# Predictions of a model fitted to DFT for materials that may not exist (not calculations)

formula, symmetry, case, theory, result
rhombohedral RbCeTe2 (rubidium cerium telluride), R-3m, T = 300 K, ML-r2SCAN+rVV10, phonon thermal conductivity of the isotopically pure crystal 2.95 W/(m K)
monoclinic Cr3TcBi3IrO8, P21/c, T = 300 K, ML-DFT-r2SCAN, phonon thermal conductivity of the isotopically pure crystal 7.8 W/(m K)
monoclinic As2O5, C2/m, T = 300 K, ML-r2SCAN+rVV10, phonon thermal conductivity of the isotopically pure crystal 12.4 W/(m K)
trigonal Ca3NiPb5O14 (calcium nickel lead oxide), P321, T = 300 K, ML-DFT-r2SCAN, phonon thermal conductivity of the isotopically pure crystal 2.26 W/(m K)
orthorhombic Mg2ZnTe3 (magnesium zinc telluride), Pmna, -, ML-DFT-r2SCAN, "lattice contribution to the thermal conductivity at 300 K (directional average, single isotope per element, r2SCAN + BTE) 5.8 W/(m K)"
orthorhombic BeAl4Te7 (beryllium aluminum telluride), Cmmm, -, ML-DFT-r2SCAN, "lattice contribution to the thermal conductivity at 300 K (directional average, single isotope per element, r2SCAN + BTE) 3.5 W/(m K)"
monoclinic Sr2Te3O8, C2/c, T = 300 K, ML-DFT-r2SCAN, phonon thermal conductivity of the isotopically pure crystal 1.37 W/(m K)
orthorhombic BaIn2Te4 (barium indium telluride), Fmmm, T = 300 K, ML-r2SCAN+rVV10, phonon thermal conductivity of the isotopically pure crystal 1.18 W/(m K)
In5Au3Se6S6, Cmc21, -, ML-DFT-r2SCAN, "lattice contribution to the thermal conductivity at 300 K (directional average, single isotope per element, r2SCAN + BTE) 1.78 W/(m K)"
monoclinic VBO4, P21/c, -, ML-DFT-r2SCAN, "lattice contribution to the thermal conductivity at 300 K (directional average, single isotope per element, r2SCAN + BTE) 2.54 W/(m K)"
tetragonal NaAuSe2 (sodium gold selenide), P4/mbm, -, ML-r2SCAN+rVV10, "lattice contribution to the thermal conductivity at 300 K (directional average, single isotope per element, r2SCAN + BTE) 2.65 W/(m K)"
tetragonal GaCoTeO6, P42nm, T = 300 K, ML-r2SCAN+U, phonon thermal conductivity of the isotopically pure crystal 30.6 W/(m K)
triclinic Ca3Al3N5 (calcium aluminum nitride), P-1, T = 300 K, ML-DFT-r2SCAN, phonon thermal conductivity of the isotopically pure crystal 5.3 W/(m K)
monoclinic SrYNaTe3 (strontium yttrium sodium telluride), P21/m, T = 300 K, ML-r2SCAN+rVV10, phonon thermal conductivity of the isotopically pure crystal 1.55 W/(m K)
tetragonal Na2BeGe3TeSe5, I-4, temperature: 300, ML-DFT-r2SCAN, "lattice contribution to the thermal conductivity at 300 K (directional average, single isotope per element, r2SCAN + BTE) 0.56 W/(m K)"
Li4ScBiO6, P-1, -, ML-r2SCAN+rVV10, "lattice contribution to the thermal conductivity at 300 K (directional average, single isotope per element, r2SCAN + BTE) 2.65 W/(m K)"
monoclinic Sr7Mn7O20 (strontium manganese oxide), P2/m, T = 300 K, ML-DFT-r2SCAN, phonon thermal conductivity of the isotopically pure crystal 3.15 W/(m K)
triclinic BeCu3Au3F14 (beryllium copper gold fluoride), P-1, T = 300 K, ML-DFT-r2SCAN, phonon thermal conductivity of the isotopically pure crystal 1.15 W/(m K)
ErAsO4, I41/amd, at 300 K, ML-DFT-r2SCAN, phonon thermal conductivity of the isotopically pure crystal 11.6 W/(m K)
trigonal FeTiSbO6, P-31c, T = 300 K, ML-DFT-r2SCAN, phonon thermal conductivity of the isotopically pure crystal 7.7 W/(m K)
orthorhombic TbLuMg2Sb2O2, Cmc21, -, ML-DFT-r2SCAN, "lattice contribution to the thermal conductivity at 300 K (directional average, single isotope per element, r2SCAN + BTE) 2.27 W/(m K)"
orthorhombic SrScF5 (strontium scandium fluoride), Immm, T = 300 K, ML-DFT-r2SCAN, phonon thermal conductivity of the isotopically pure crystal 2.18 W/(m K)
Mg11SnAs8, P-3m1, at 300 K, ML-r2SCAN+rVV10, phonon thermal conductivity of the isotopically pure crystal 1.22 W/(m K)
triclinic HgZn2NpO6 (mercury zinc neptunium oxide), P-1, T = 300 K, ML-DFT-r2SCAN, phonon thermal conductivity of the isotopically pure crystal 3.19 W/(m K)
tetragonal AuAlSiF4, I-4, temperature: 300, ML-r2SCAN+rVV10, "lattice contribution to the thermal conductivity at 300 K (directional average, single isotope per element, r2SCAN + BTE) 1.49 W/(m K)"
triclinic Lu3In3Ga6PbO19, P-1, T = 300 K, ML-DFT-r2SCAN, phonon thermal conductivity of the isotopically pure crystal 2.28 W/(m K)
monoclinic CsKCd3S4 (cesium potassium cadmium sulfide), C2/m, T = 300 K, ML-r2SCAN+rVV10, phonon thermal conductivity of the isotopically pure crystal 0.69 W/(m K)
tetragonal Ca3GeS5, I4/mcm, T = 300 K, ML-r2SCAN+rVV10, phonon thermal conductivity of the isotopically pure crystal 1.08 W/(m K)
orthorhombic BiAuO2 (bismuth gold oxide), P212121, T = 300 K, ML-DFT-r2SCAN, phonon thermal conductivity of the isotopically pure crystal 2.06 W/(m K)
orthorhombic Gd3V6Zn4SnO17, Pnma, T = 300 K, ML-DFT-r2SCAN, phonon thermal conductivity of the isotopically pure crystal 5.3 W/(m K)
monoclinic Y5NbMo2O16 (yttrium niobium molybdenum oxide), P2/c, -, ML-DFT-r2SCAN, "lattice contribution to the thermal conductivity at 300 K (directional average, single isotope per element, r2SCAN + BTE) 2.29 W/(m K)"
Ni16USi7O32, P-43m, at 300 K, ML-r2SCAN+U, phonon thermal conductivity of the isotopically pure crystal 10.5 W/(m K)